Machine-learning estimates, not calculations

Crystal, Method, Remark, Work of interfacial separation per unit area [J/m²]
Cr(110) on Mo-terminated Mo₂B(001) (CuAl2 type), ML-r2SCAN+rVV10, "this method has passed no lab check, and failed one on pairs that react", 4.99